crystal, theory, remark, work of adhesion W_ad for rigid separation [J m⁻²]
amorphous HfO2–crystalline TaV interface, ML-r²SCAN, a learned potential made the glass, 3.63